Formula; Method; Remark; VBM of β-Al0.5Ga1.5O3 relative to β-Al1.5In0.5O3 [eV]
β-Al0.5Ga1.5O3/β-Al1.5In0.5O3 heterojunction, coherently strained to (−201)-oriented β-Al0.25Ga1.75O3; an ML model of a dielectric-dependent hybrid + SOC; this method failed a lab check; 0.01